Output of a DFT surrogate for real and hypothetical materials

[ML-r2SCAN+rVV10] amorphous In58Zn16Ga15Sn11 oxide (remark: a learned potential made the glass): density = 6.49 g/cm³